Estimates for ideal, clean interfaces

Within ML-estimated r2SCAN+rVV10, a lanthanum oxybromide (001) [P4/nmm]/molybdenum diselenide (0001) [P6₃/mmc] junction is found to have a work per unit area to separate the interface into two free surfaces of 0.2 J/m². Within ML-estimated r2SCAN+rVV10, a chrome carbide (001) [Pnma]/zirconium digermanide (010) [Cmcm] junction is found to have a work per unit area to separate the interface into two free surfaces of 4.3 J/m².